# ML estimates (not calculations)

crystal; space group; theory; formation energy [eV atom⁻¹]
C1 Ge2 O6; P-1; ML-r2SCAN+rVV10; -1.57
DyNiSi4 (dysprosium nickel silicide); Pbam; ML-r²SCAN; -0.50
Sm2Mg2NiCuP4; Pmm2; ML-HSE06+D3; -1.05
intermetallic Y2Sn3; Fdd2; ML-r²SCAN; -0.67
Zr4Tc2N (zirconium technetium nitride); P3m1; ML-r²SCAN; -0.75
B2 O12 Ru3 Ta3; Fmmm; ML-r²SCAN; -2.19
Sc4Ag2O; I4/mmm; ML-r²SCAN; -1.04
B1 Rh1 Sb2; I4/mmm; ML-r2SCAN+rVV10; 0.03
Ho8Cr7MoO32 (holmium chromium molybdenum oxide); I222; ML-r2SCAN+U; -2.85
Ca1 Li2 Nb18 Ta6 W3; I-4m2; ML-r²SCAN; 0.07
Al3 Cd1 F20 Ge1 Li5; Cmm2; ML-r²SCAN; -3.33
Ni4In3Mn2Sb (nickel indium manganese antimonide); P3m1; ML-r²SCAN; -0.17